These calculated values have been blurred a little, so none is exact.

Density functional theory with approximate HSE06 puts the binding energy (positive if they attract) (between neutral defects) for H_{i}-O_{As} in zinc-blende aluminum arsenide at 2.78 eV.
Our approximate HSE06 estimate of the metastable transition level below conduction band (-1/-2) for Al on Hf's site next to Ca on Hf's site in monoclinic HfO2 (P21/c) (remark: the host may rearrange around Al_Hf–Ca_Hf(-1)) is 3.61 eV.
Within the approximate PBE0 approximation, the transition level above valence band (-1/-3) for Al on Zr's site next to Ca on Zr's site in monoclinic ZrO2 (P21/c) (remark: the host may rearrange around Al_Zr–Ca_Zr(-1)) takes the value 1.9 eV.
Approximate r2SCAN predicts the unrelaxed work of separation for largely disordered Ba on top of HfO2, interfacial oxygen 2 nm⁻² (remark: a learned potential made the glass) to be about 2.62 J/m².
The approximate r2SCAN number for the segregation energy per defect of a Σ11(113) grain boundary in Rh with Si for its roomy atom is -0.64 eV.
According to approximate HSE06, the binding energy (positive if they attract) (between neutral defects) for Al on Si's site next to interstitial Cu in diamond cubic Si (Fd-3m) equals 1.6 eV.
Approximate r2SCAN segregation energy (from the interior of Al0.25Ga0.75As) for Al0.25Ga0.75As on (001) GaAs with Bi substitution for As at the interface (sheet concentration of 1.56×10¹⁴ atoms/cm²): about -0.09 eV.
Using approximate r2SCAN with hybrid band edges, we find that the electron barrier for GaN with a BaCaO2 overlayer (remark: a learned potential made the glass; this method failed a lab check: barrier for electrons) is about 1.7 eV.
With exchange and correlation described by approximate r2SCAN, the transition level above valence band (0/-1) for O_{C}-Mg_{C} in carbon (Fd-3m) is about 1.9 eV.
Question: For Y_{Zr}-Y_{Zr} in ordered Hf0.5Zr0.5O2 (Pc, long-range-ordered alloy) (remark: the host may rearrange around Y_Zr–Y_Zr(+1); the host may rearrange around Y_Zr(+1)), what is the binding energy (positive if they attract) (Y_Zr(0) + Y_Zr(+1) → Y_Zr–Y_Zr(+1)) in approximate PBE0? Answer: about 0.45 eV.
For the work of separation for Pm-3m Fe4N(111)/P63/mmc MoS2(0001) (remark: this method failed a lab check: work of separation), the approximate r2SCAN+rVV10 value is about 0.93 J/m².
With approximate PBE0, the transition level above valence band (+1/0) for H_{i}-V_{N} in boron nitride (F-43m) (remark: v_N–H_i can rearrange into a lower defect) is about 3.7 eV.
Applied to migration of the Al interstitial in zinc-blende ZnSe (+3 charge state) (remark: In r2SCAN a form with the displaced host atom further from the guest, or the host further rearranged, lies up to 0.2 eV below the lowest compact form), approximate r2SCAN gives the migration barrier (in all three dimensions) as 1.52 eV.
In this work, the transition level above valence band (0/-2) for N on O's site next to interstitial H in cubic Sc2O3 (Ia-3) at the approximate HSE06 level is about 4.6 eV.
Within approximate r2SCAN+rVV10 with HSE06 band edges, the hole barrier for a P63/mmc NbSe2(0001)/P-4m2 InGaP2(100) [zincblende (110)] Schottky contact (remark: this method failed a lab check: a barrier's change between two metals on one substrate) comes to about 0.2 eV.
Entry for a Σ5(310) Mo grain boundary with C at both interstitial site 2 and the loose substitutional site (2-fold supercell): approximate r2SCAN (Ansatz, on a learned potential's structure, coarse mesh) segregation energy per defect = about -0.24 eV.
